# Machine-learning estimates for known or invented materials

We ran ML-HSE06+D3 on ThB2Si2As2 (#166) and found that its predicted band-gap energy is 0.43 eV. When Pd2Ge on CdZnTe2(001) is calculated with ML-r²SCAN, the interfacial energy γ is 0.89 J/m^2. We ran ML-r²SCAN on a (103) slab of Zr5W3 (#123) and found that its E_vac − EF is 3.91 eV. When monolayer MoSSe (Se side down) on Tl(0001) is calculated with ML-r2SCAN+rVV10, the ideal work of separation (unrelaxed) is 0.46 J/m^2. We ran ML-r2SCAN+rVV10 on P-6m2 LiPd(10-11) on C2/m As2Te3(001) (remark: this method failed a lab check) and found that its interface separation energy is 1.62 J/m^2. We ran ML-r²SCAN on K2ZrCl3F3 (#147) and found that its electronic part of the relative permittivity (εel) is 2.42. We ran ML-r²SCAN on a (201) slab of KNdSc2S2O12 (#8) and found that its E_surf is 0.59 J/m^2. We ran ML-r²SCAN on Ba3SrAg4 (Pm) and found that its shear modulus is 11.6 GPa.